Machine-learning estimates, not calculations

Within surrogate HSE06, N on O's site next to interstitial K in θ-Al2O3 (space group C2/m) (remark: shallow levels aren't counted) is found to have a +1/0 level, VBM-referenced of 1.91 eV.
The P_S-Sc_Mo complex in molybdenite (MoS2) (space group P63/mmc) was studied in estimated HSE06, where its fixed-charge binding energy (q = -3) equals -0.98 eV.
Within surrogate HSE06, Mn_Hf–V_Hf pair in charge state -1 in monoclinic HfO2 is found to have a kinetic barrier to long-range diffusion of 2.98 eV.
Within ML-estimated HSE06, a Li_i interstitial next to interstitial Na in 4H-SiC is found to have a binding energy for E_F pinned at mid-gap of -0.16 eV.